Surrogate-model predictions

| Crystal | Space group | System | Functional | Eb (neutral pair from neutral constituents, > 0 is attractive) [eV] |
|---|---|---|---|---|
| zinc-blende indium phosphide | F-43m, No. 216 | pair made of Fe at an interstitial site and a B-on-In substitution | surrogate HSE | 0.22 |